formula; symmetry; case; functional; remark; result
amorphous SiO₂/HfO₂ stack with an oxide layer whose cations are 75% polonium and 25% boron; -; -; ML-r²SCAN; "a learned potential made the glass; this method failed a lab check; the HfO2 is largely crystalline"; Vth shift -0.895 V
Sc₂Si₄CN₆(001) slab; No. 14; from the bulk band edges; ML-HSE; -; ionization potential 6.12 eV
PtSe₂F; No. 2; -; ML-r2SCAN+rVV10; -; effective mass of holes 0.71 m₀
Rb₂Ti(IO₃)₆; No. 216; -; ML-HSE; -; high-frequency dielectric constant 3.70